Calculated results with some random noise added

crystal  symmetry  case  theory  remark  result
bixbyite Y2O3  -  nearest-neighbor pair of an O atom at an interstitial site and Al replacing an Y atom  approximate HSE06  -  equilibrium binding energy at mid-gap 0.3 eV
4H-SiC  -  V_Si defect immediately neighbouring B on the Si sublattice  approximate HSE06  B_Si–v_Si(0) can rearrange into a lower defect; B_Si–v_Si can rearrange into a lower defect; v_Si can rearrange into a lower defect  E_B (neutral) 1.31 eV
WS2  P63/mmc  migration of interstitial Ca, bulk 2H, charge +2  approximate r2SCAN  r2SCAN's barrier changed by -0.29 eV from the smaller supercell to the larger, so it may not be converged in the cell's size  kinetic barrier to long-range diffusion (within the (0 0 1) plane) 1.71 eV
2H-AlN  -  Zr on the Al site paired with Zr substituting for Al  approximate HSE06  -  thermodynamic +2/+1 level above the valence band 2.98 eV
diamond cubic Si  Fd-3m  Ge substituting for Si paired with S in place of one Si atom  approximate HSE06  -  binding energy (positive if they attract) (between neutral defects) 0.06 eV
AlAs  F-43m  Ru migration by the interstitial mechanism, zinc-blende, charge 0, unpaired electrons: 2  approximate HSE06  -  diffusion barrier (in all three dimensions) 1.45 eV
BeO  P63mc  Cu migration by the interstitial mechanism, wurtzite, charge +1  approximate r2SCAN  -  migration barrier (within the (0 0 1) plane) 0.08 eV
zinc-blende ZnSe  -  vacant Zn site and a single Se vacancy on neighbouring sites  approximate HSE06  -  binding energy (positive if they attract) (Fermi level at mid-gap) 2.03 eV
zinc-blende SiGe  -  Si monovacancy with the Sn_Ge substitutional defect as its nearest neighbour, an ordered alloy  approximate HSE06  Sn_Ge(0) can rearrange into a lower defect  complex binding energy, Sn_Ge(0) + v_Si(0) → Sn_Ge–v_Si(0) 1.07 eV
ZnO  -  Fe atom at an interstitial site with charge +2, wurtzite, unpaired electrons: 4  approximate HSE06  -  rate-limiting migration barrier (within the (0 0 1) plane) 0.19 eV
hafnon, HfSiO4  -  Si occupying one Hf site and substitutional N on the O site on neighbouring sites  approximate HSE06  -  +1/0 thermodynamic level below the CBM 4.27 eV
zinc-blende GaSb  F-43m  Be on Ga's site next to Be on Ga's site  approximate HSE06  -  binding energy at E_F = mid-gap -0.31 eV
rock-salt MgO  -  Sc-on-Mg substitution adjacent to F substituting for O  approximate HSE06  -  transition level for +2/+1 relative to the VBM 5.89 eV
YF3  Pnma  diffusing S interstitials with charge -2, orthorhombic  approximate HSE06  -  migration barrier (within the (1 0 0) plane) 1.47 eV
wurtzite GaN  -  carbon on the nitrogen site paired with a vacancy on the nitrogen site  approximate HSE06  -  energy released by the reaction C_N(-1) + v_N(+1) → C_N–v_N(0) 0.49 eV
germanium  -  complex of Bi replacing a Ge atom and interstitial H  approximate HSE06  -  pair binding energy for a Fermi level at the valence band's top 0.07 eV
C  Fd-3m  Ge substituting for C and Mg at a site normally held by C side by side  approximate HSE06  -  binding energy associated with Ge_C(0) + Mg_C(0) → Ge_C–Mg_C(0) 2.88 eV
LiTaO3  R3c  Au interstitial, q = +1, rhombohedral  approximate HSE06  The r2SCAN search in 80 sites also met a path whose top is at only about 1.3 eV  migration barrier (within the (0 0 1) plane) 1.73 eV
c-In2O3  -  Mo_In substitution paired with tin on the indium site  approximate HSE06  at or just beyond a band edge in HSE06  ε(+2/+1) referenced to the valence band edge 2.55 eV
α-Al2O3  -  La substituting for Al and Ca substituting for Al side by side  approximate HSE06  -  Fermi-level-dependent binding energy at the conduction band's bottom 0.51 eV
α-quartz GeO2  P3121  complex of a hafnium atom occupying a germanium site and the germanium vacancy  approximate HSE06  Hf_Ge–v_Ge(-2) can rearrange into a lower defect; v_Ge can rearrange into a lower defect  pair binding energy (Hf_Ge(0) + v_Ge(-2) → Hf_Ge–v_Ge(-2)) 1.66 eV
cuprite (Cu2O)  -  magnesium at a copper site paired with a copper vacancy  approximate HSE06  the host may rearrange around v_Cu(0)  binding energy (positive if they attract) (between neutral defects) 3.39 eV
ZrO2  -  +2 state of interstitially diffusing Ti, monoclinic  approximate r2SCAN  If the spin changes on the way, to 2 unpaired electrons, the barrier in HSE06 could be as low as 2.35 eV  diffusion barrier (along [1 0 1]) 3.06 eV
monoclinic HfO2  -  first-neighbour pair formed by Sc at a site normally held by Hf and the La_Hf substitutional defect  approximate HSE06  the host may rearrange around La_Hf–Sc_Hf(0)  energy lowering upon pairing, La_Hf(0) + Sc_Hf(0) → La_Hf–Sc_Hf(0) 1.69 eV
ZnS  F-43m  O_S–V_S pair with charge +2, zinc-blende  approximate r2SCAN  -  diffusion barrier (in all three dimensions) 1.63 eV
zinc-blende CdTe  -  Ag on the Cd sublattice paired with one Cl atom in place of a host Te atom at nearest-neighbour distance  approximate HSE06  -  binding energy of the complex formed via Ag_Cd(-1) + Cl_Te(+1) → Ag_Cd–Cl_Te(0) 0.11 eV
hexagonal La2O3  -  substitutional Y on the La site as a nearest neighbour of substitutional F on the O site  approximate HSE06  -  stabilization energy of the pair in F_O(+1) + Y_La(0) → F_O–Y_La(+1) 0.67 eV
cubic Sc2O3  Ia-3  nearest-neighbour configuration of F at a site normally held by O and substitutional F on the O site  approximate HSE06  -  transition level below conduction band (-1/-2) -0.54 eV
sinoite (Si2N2O)  -  empty O lattice site as a nearest neighbour of the N_O substitutional defect  approximate HSE06  -  ε(-1/-2) measured down from the conduction band edge 0.85 eV
cubic BN  -  Si_B substitutional defect with one Si atom in place of a host B atom as its nearest neighbour  approximate HSE06  -  +2/+1 transition level relative to the CBM (downward) 1.76 eV
In0.5Ga0.5As, with In and Ga in alternate (001) planes (the real alloy is mostly random)  -  +2 state of interstitial Ca  approximate HSE06  -  diffusion barrier (within the (0 0 1) plane) 1.13 eV
β-Ga2O3  -  fluorine in place of one oxygen atom next to a Fe_Ga substitution  approximate HSE06  -  complex binding energy, F_O(+1) + Fe_Ga(-1) → F_O–Fe_Ga(0) 0.35 eV